Rough figures, taken from calculations and perturbed at random.

With the approximate DFT-r2SCAN functional, the migration barrier (in all three dimensions) for magnesium diffusing interstitially in zincblende ZnS (F4̄3m, 2+ charge state) works out to 0.94 eV.
Applied to diffusion of the Nb_Ta-Va_Ta complex in bcc Ta (Im3̄m), approximate DFT-r2SCAN gives the migration barrier (in all three dimensions) as 1.01 eV.
If approximate DFT-r2SCAN is used for O migration by the interstitial mechanism in GaP (F-43m, zinc-blende, charge 0), the resulting migration barrier (in all three dimensions) is 2.41 eV.
Evaluating the migration barrier (along [0 0 1]) for Mn migration by the interstitial mechanism in Si2N2O (Cmc21, orthorhombic, charge +2, unpaired electrons: 5) with approximate DFT-HSE06 gives 0.47 eV.
Estimated migration barrier (along [0 0 1]) for diffusion of the Ge_Ti-Va_Ti complex in rutile TiO₂ (P4₂/mnm, 4- charge state) (approximate DFT-r2SCAN): 2.02 eV.
When K migration by the interstitial mechanism in SnO2 (P42/mnm, rutile, charge +1) is treated with approximate DFT-r2SCAN, the migration barrier (along [0 0 1]) is about 0.0 eV.
The migration barrier (along [0 0 1]) that approximate DFT-HSE06 assigns to beryllium diffusing interstitially in rutile SnO₂ (P4₂/mnm, 2+ charge state) is about 1.05 eV.
In approximate DFT-HSE06, the migration barrier (in all three dimensions) associated with boron diffusing interstitially in zincblende ZnTe (F4̄3m, 1+ charge state) is 0.98 eV.
For reference, the approximate DFT-HSE06 migration barrier (in all three dimensions) for bromine diffusing interstitially in zincblende ZnTe (F4̄3m, 1+ charge state) (remark: The final single points moved r2SCAN's barrier by -0.15 eV, so it depends on the k-points, or on which electronic state a run finds) is 0.28 eV.
With approximate DFT-r2SCAN, the migration barrier (within the (0 0 1) plane) for Be migration by the vacancy mechanism in AlN (P63mc, wurtzite, on Al's site, paired with a vacancy of Al, charge -4) (remark: The guest and the vacancy have formal charges of one sign, so they may repel, and be kept together only by the definition) is about 2.45 eV.
For reference, the approximate DFT-r2SCAN migration barrier (along [0 0 1]) for Zn migration by the interstitial mechanism in Si2N2O (Cmc21, orthorhombic, charge +2) is about 0.34 eV.
Checked the approximate DFT-HSE06 migration barrier (in all three dimensions) for chlorine diffusing interstitially in fluorite-type CaF₂ (Fm3̄m, 1+ charge state) and got about 0.62 eV.
Applied to platinum diffusing interstitially in rutile GeO₂ (P4₂/mnm, 2+ charge state), approximate DFT-HSE06 gives the migration barrier (along [0 0 1]) as about 1.79 eV.
This section concerns Ag migration by the interstitial mechanism in GeO2 (P42/mnm, rutile, charge +1), whose migration barrier (along [0 0 1]) in approximate DFT-r2SCAN is 0.23 eV.
The short answer is that the approximate DFT-HSE06 migration barrier (in all three dimensions) for potassium diffusing interstitially in cuprite Cu₂O (Pn3̄m, 1+ charge state) is about 0.44 eV.
For As migration by the interstitial mechanism in MoS2 (P63/mmc, bulk 2H, charge 0, unpaired electrons: 1) (remark: r2SCAN's barrier changed by -0.16 eV from the smaller supercell to the larger, so it may not be converged in the cell's size; By r2SCAN's final energies the form with 3 unpaired electrons is 0.04 eV lower, but its own barrier failed a test), the approximate DFT-r2SCAN migration barrier (within the (0 0 1) plane) is about 0.30 eV.
Q: What is the approximate DFT-r2SCAN migration barrier (in all three dimensions) for diffusion of the Al_Ti-Va_Ti complex in rutile TiO₂ (P4₂/mnm, 5- charge state) (remark: The guest and the vacancy have formal charges of one sign, so they may repel, and be kept together only by the definition)? A: about 1.42 eV.
